Estimates for ideal, clean interfaces

Fm-3m Rh2P (111)/P63/mmc Na3As (0001) | ML-estimated r2SCAN+rVV10 (remark: this method failed a lab check: work of separation) | work of separation (WoS): 1.1 J/m^2